ML estimates for materials that may not exist:

Formula & Symmetry & System & Functional & Remark & Result \\
\hline
Nb7Sn3Ge5 & R3m & - & ML-DFT-r2SCAN & - & plasma energy ħω_p 2.12 eV \\
P63/m Si3N4(10-10) on R-3 MgTiO3(01-12) & - & - & ML-r²SCAN+rVV10 with HSE06 band edges & - & VBO (Si3N4 − MgTiO3) 1.95 eV \\
Si0.7Zr0.3O1.45N0.36/GaN & - & - & ML-r²SCAN with hybrid band edges & a learned potential made the glass; this method failed a lab check & CBO (Si0.7Zr0.3O1.45N0.36 − GaN) 2.55 eV \\
MgNiO2 & I41/amd & at 300 K & ML-r²SCAN+U & - & isotopically pure lattice thermal conductivity 38 W m⁻¹ K⁻¹ \\
C4H6N2OS & P212121 & - & ML-DFT-r2SCAN & - & ε(0) 4.18 \\
a-As19Ge21S17Se28Si15 & - & - & an ML model of a learned potential & - & dens. 3.62 g/cc \\
Mo7N6(10-11) surface & R-3m & - & ML-DFT-r2SCAN & - & surface formation energy 2.33 J m⁻² \\
Mg2GeSiAs4 & I-4 & Mg vacancy & ML-r²SCAN+rVV10 with HSE06 band edges & further charges may be stable & ε(0/-) − Ev 0.37 eV \\
a-Si62W38 (2.450 g/cc) & - & - & ML-r²SCAN+rVV10 & a learned potential made the glass & elastic modulus 193 GPa \\
Tl4Cd3Ga2Se4S8 & Pc & at T = 300 K & ML-DFT-r2SCAN & - & isotopically pure lattice thermal conductivity 0.51 W m⁻¹ K⁻¹ \\
TiAl on N-terminated diamond(001) & - & - & ML-DFT-r2SCAN & - & specific interface energy γi 1.11 J m⁻² \\
Pd2Ga/InGaP2(110) interface & - & - & ML-r²SCAN with HSE06 band edges & this method failed a lab check & n-type Schottky barrier 0.91 eV \\
CaSbO(BO3) & Pnma & - & ML-DFT-HSE06 & - & ion-clamped dielectric constant 3.39 \\
PtGa2/InP(001) interface & - & - & ML-r²SCAN with HSE06 band edges & this method failed a lab check & n-type Schottky barrier 0.46 eV \\
junction between β-Al0.75In0.5Ga0.75O3 and β-Al1.25Ga0.75O3, coherently strained to (001)-oriented β-Ga2O3 & - & - & an ML model of a dielectric-dependent hybrid + spin-orbit coupling & this method failed a lab check & CBO (β-Al1.25Ga0.75O3 − β-Al0.75In0.5Ga0.75O3) 1.03 eV \\
K5CuAs2 & P63/mmc & - & ML-evGW0 & - & estimated bandgap energy 1.39 eV \\